# Properties predicted by machine learning for possibly hypothetical materials

compound; symmetry; case; functional; remark; E(0/−) - E_VBM [eV]
Sr2AlGeP; P2_1/m; Mg replacing Ge (MgGe); ML-HSE06; further charges may be stable; 0.4